Cu2ZnSnO5 [Cmc21] by ML-HSE → optical dielectric constant 4.37
Ni2 O11 Ta1 V2 Y1 [P1̄, no. 2] by ML-HSE06, on the structure from r²SCAN+U → optical dielectric constant ε_∞ calculated with HSE06 4.40
O10 Sc4 Sr1 [Pmm2, no. 25] by ML-HSE → optical dielectric constant 3.69
Al2 H3 N3 [Cmc2₁, no. 36] by ML-r²SCAN → optical dielectric constant 3.34
Br3 La1 O9 [Cc, no. 9] by ML-r²SCAN → optical dielectric constant 3.11
LaScCF10 [R-3] by ML-r²SCAN → optical dielectric constant 2.12
C1 O5 W1 [P4/n, no. 85] by ML-r²SCAN → optical dielectric constant 3.85
Ba7Ca4Sn7S25 [I4cm] by ML-r²SCAN and r²SCAN+rVV10 → optical dielectric constant 5.23
F25 Fr6 K4 Sc5 [Cc, no. 9] by ML-r²SCAN → electronic contribution to the dielectric constant from r2SCAN 2.26
GeTeSe [C2/c] by ML-r²SCAN → electronic contribution to the dielectric constant from r2SCAN 8.6
Bi2S3 [Pnma] by ML-r²SCANh → optical dielectric constant 11.0
Al1 Ga1 S1 Te1 [P6₃mc, no. 186] by ML-HSE06, on the structure from r²SCAN+rVV10 → optical dielectric constant ε_∞ calculated with HSE06 6.77
Ca1 P1 Sb1 Sn1 [Cc, no. 9] by ML-r²SCANh → optical dielectric constant 10.7
Cd3 In2 Te12 Tl4 [I4̄, no. 82] by ML-r²SCAN and r²SCAN+rVV10 → optical dielectric constant 11.2
C2 N4 Th1 [Fddd, no. 70] by ML-HSE → optical dielectric constant 4.54
CsHf2(PO4)3 [R-3c] by ML-r²SCAN → electronic contribution to the dielectric constant from r2SCAN 2.86
Ba7ZrSi6O21 [R-3] by ML-r²SCAN → electronic contribution to the dielectric constant from r2SCAN 3.08
As3 Ca1 K1 Na1 Nb1 [P2₁, no. 4] by ML-r²SCAN → optical dielectric constant 7.98
Sr4TiHfO8 [Cmmm] by ML-PBEsol+U → optical dielectric constant 4.42
O3 Ti1 Y1 [P1̄, no. 2] by ML-HSE → optical dielectric constant 4.51
La2 Ni1 O6 Zn1 [P4̄, no. 81] by ML-HSE → optical dielectric constant 6.52
Na1 Nb3 O8 [Ibam, no. 72] by ML-r²SCAN → optical dielectric constant 5.71
ordered Mg₀.₈Zn₀.₂O [C2/m, no. 12] by ML-r²SCAN+U and HSE06 → optical dielectric constant 3.18
Np1 O15 Sc2 Ta2 Te2 [Pc, no. 7] by ML-HSE → optical dielectric constant 4.55
Gd2 S3 [Ia3̄, no. 206] by ML-HSE → optical dielectric constant 5.27
Ag2 Be1 Ge1 Se2 Te2 [C2, no. 5] by ML-r²SCAN → electronic contribution to the dielectric constant from r2SCAN 9.9
Cs2Cu3ZrF12 [R-3m] by ML-r²SCAN and HSE06 → optical dielectric constant 2.24
Cs2 Mg1 O2 [Pbam, no. 55] by ML-r²SCAN and r²SCAN+rVV10 → optical dielectric constant 3.32
Bi2 Er3 La3 O12 [P4/n, no. 85] by ML-HSE06, on the structure from r²SCAN → optical dielectric constant 4.36
O4 Pd1 Sc2 Se1 [R3̄m, no. 166] by ML-r²SCAN → electronic contribution to the dielectric constant from r2SCAN 9.7
O9 Ra1 Te1 W2 [P2₁, no. 4] by ML-HSE → optical dielectric constant 3.93
As2 Cu4 O9 [Pnma, no. 62] by ML-r²SCAN → optical dielectric constant 4.34